Estimates, from a fitted model

compound | ML-estimated high-frequency dielectric constant
CuLuTe2 | 10
Ag0.36Cu1.44Se | 12
Al2CaO7Pr2 | 4.0
PbRb4Se3 | 4.0
iodine trifluoride (IF3) [#62] | 2.9
Tl0.96K0.04InTe2 [#140] | 11
Cd2Si | 17
HoNd3O10Sr4 | 3.9
Fe3In6O18Sc4 | 4.2
MgCo3Sb2O9 | 3.9
EuBa2P1.98Sb0.02 | 9
RbNdGa4S8 | 5.1
MnBi0.33Sb1.67Te4 [#166] | 31
CaW0.56Mo0.44O4 | 3.8
Ge2S4Sb2Se | 11
C0.64In0.13Al0.0115Ga0.2185N | 3.3
Sb0.05Ga0.95S | 6.4
MnBi0.3Sb1.7Te4 | 30
Hf0.94Nd0.06O1.9 | 4.4
Ge(Sb3O5)4 | 4.8
AgAlBa9S17Ti3 | 5.6
GaNaSe2 | 5.4
B8Ba3Ga6Ho2O27 | 3.1
Hf0.8Al0.2O1.9 | 4.1